# Learned estimates of DFT results for possibly hypothetical materials (not simulated directly)

[ML-r²SCAN+rVV10] CsNdBeTe₃ in Cmcm, No. 63: hole mass = 0.51 m_e
[ML-r²SCAN] CaLa₂Y₄ in R-3m, No. 166: plasma frequency = 1.93 eV
[ML-r²SCAN] Zn8Cd16Ni12Au3 in I4/mcm: bulk modulus = 107 GPa
[ML-HSE06 + spin-orbit coupling] InAsP (93.75% P)/HgMgS (50% Hg) interface (substrate: GaSb(001)) (remark: this method failed a lab check): electron barrier from the first layer into the second = -0.09 eV
[ML-r²SCAN] melt-quenched amorphous Co₃₈P₄₉Y₁₃ (remark: a learned potential made the glass; the modulus is about 15% above a fully relaxed glass's): Young's modulus = 134 GPa
[ML-r²SCAN+rVV10] CdZn₂BeTe₄(0 0 1) in I-42m, No. 121, from the bulk band edges: ionization energy = 5.17 eV
[ML-r²SCAN+D3] melt-quenched amorphous Ga₅Ge₂₃Se₇₂ (remark: a learned potential made the glass): formation energy = -0.18 eV/atom
[ML-HSE06] (CH₄)₂BiTeF₃ in P3m1, No. 156: estimated band gap = 2.97 eV